Estimated by a model fitted to DFT

{"compound": "4H-SiC", "space_group": "P63mc", "system": "Te on C's site next to vanadium (V, which isn't a vacancy) on Si's site", "method": "ML-estimated HSE06", "remark": "shallow levels aren't counted", "(3+/2+) level relative to the valence band maximum [eV]": 0.27}